Surrogate-model predictions for materials that may not exist (not calculations):

formula	space group	case	functional	remark	result
zinc silicon yttrium oxide glass (Si/(Zn+Si+Y) = 0.28, Y/(Zn+Si+Y) = 0.15)	-	-	ML-r²SCAN	a learned potential made the glass	static dielectric constant 11.0
rhombohedral Mn2NbP6	R-3, rhombohedral	-	ML-r2SCAN+rVV10	-	energy of formation -0.44 eV per atom
amorphous Co85Ti5P10	-	-	ML-r²SCAN	a learned potential made the glass; the modulus is about 15% above a fully relaxed glass's	Young's modulus 159 GPa
CuPd(110)/scheelite-structured lead tungstate (001) interface	-	-	ML-r2SCAN+rVV10	this method failed a lab check	work of separation 0.84 J/m²
bismuth-II	-	single titanium impurity atom	ML-r2SCAN+rVV10	-	heat of solution from its element 0.83 eV
monoclinic Ca2MgMn2(CN2)5	C2/m, monoclinic	-	ML-r²SCAN	-	energy of formation -0.59 eV per atom
Mg2Cd3SeS4	Imm2	-	ML-r²SCAN	-	bulk modulus 58 GPa
LaGe3	Pm-3m	(310) surface	ML-r²SCAN	-	work function 3.58 eV
orthorhombic ScNi6Al6	Immm, orthorhombic	-	ML-r²SCAN	-	estimated band gap 0.00 eV
trigonal LiMnNiHg	P3m1, trigonal	-	ML-r²SCAN	-	energy of formation -0.09 eV per atom
Se-Te-Sb-Ge glass (20 at.% Te, 18 at.% Sb and 4 at.% Ge, balance Se)	-	-	ML-r2SCAN+D3	a learned potential made the glass	formation energy -0.05 eV/atom
strontium silicon aluminum oxide glass (Si/(Sr+Si+Al) = 0.32, Al/(Sr+Si+Al) = 0.12)	-	-	ML-HSE	a learned potential made the glass	estimated gap with tail states 5.01 eV
single-layer platinum diselenide/HfSiS	-	-	ML-r2SCAN+rVV10	-	unrelaxed work of separation 0.30 J/m²
trigonal Na5TlGe12(BH4)2	P-3m1, trigonal	-	ML-r2SCAN+rVV10	-	estimated band gap 0.90 eV
cubic Mg4Sn3Ge2Te6	Pm-3m, cubic	-	ML-HSE	-	estimated band gap 0.05 eV
In0.75Al0.25As0.375Sb0.625/Al0.375Ga0.625Sb interface on InAs(110)	-	-	ML-HSE06 + spin-orbit coupling	this method failed a lab check	hole barrier from the first layer into the second -0.01 eV
bismuth scandate/KTa0.5Nb0.5O3 interface on GdScO3(001)	-	-	an ML model of a dielectric-dependent hybrid + spin-orbit coupling	this method failed a lab check	hole barrier from the first layer into the second 0.81 eV
Si0.53125Ge0.46875/In0.0625Al0.9375As0.3125P0.6875 on Si(001)	-	-	ML-HSE06 + spin-orbit coupling	this method failed a lab check	electron barrier from the first layer into the second -0.12 eV
orthorhombic Rb2Al2Si3O10	Fdd2, orthorhombic	-	ML-r²SCAN	-	shear modulus 26.1 GPa
cubic Li2CuGa (221) surface	F-43m, cubic	-	ML-r²SCAN	-	surface energy 0.93 J/m²
In0.125Al0.4375Ga0.4375N/Al0.3125Ga0.6875N interface on AlN(0001)	-	-	ML-HSE06 + spin-orbit coupling	this method failed a lab check	electron barrier from the first layer into the second 0.32 eV
tetragonal Tb3WO6(BO3)	P42nm, tetragonal	-	ML-r²SCAN	-	energy of formation -3.29 eV per atom
tetragonal LiBe4N3 (001) surface	I-4m2, tetragonal	-	ML-r²SCAN	-	ionization potential 3.17 eV
In0.4375Ga0.5625Sb/In0.375Al0.625As interface on GaP(001)	-	-	ML-HSE06 + spin-orbit coupling	this method failed a lab check	electron barrier from the first layer into the second 0.27 eV
Li3AlF6	C2/c	-	ML-r²SCAN	-	hole mass 12.0 m_e
As-S-Se-Ge glass (27 at.% S, 23 at.% Se and 21 at.% Ge, balance As)	-	-	an ML model of a learned potential	-	density 3.69 g/cm³
glassy Fe-B-Ba (15 at.% B and 8 at.% Ba, balance Fe)	-	-	ML-r²SCAN	a learned potential made the glass	formation energy 0.13 eV/atom
tetragonal Ti8OB4	P-4m2, tetragonal	-	ML-r²SCAN	without LO-TO splitting	top optical phonon 678 cm⁻¹
triclinic Re2TcTe12W9Se12	P-1, triclinic	-	ML-r2SCAN+rVV10	-	energy of formation -0.33 eV per atom
lanthanum silicon titanium scandium oxide glass (Si/(La+Si+Ti+Sc) = 0.37, Ti/(La+Si+Ti+Sc) = 0.14, Sc/(La+Si+Ti+Sc) = 0.11)	-	-	ML-r²SCAN	a learned potential made the glass	formation energy -3.38 eV/atom
cubic CuCo4GaSe8	F-43m, cubic	-	ML-r²SCAN	-	mean lattice thermal conductivity with one isotope of each element at 300 K by the Boltzmann equation in r2SCAN 12.9 W/(m K)
monoclinic CsK3Ag2Sb2	Pm, monoclinic	-	ML-r2SCAN+rVV10	-	estimated band gap 1.39 eV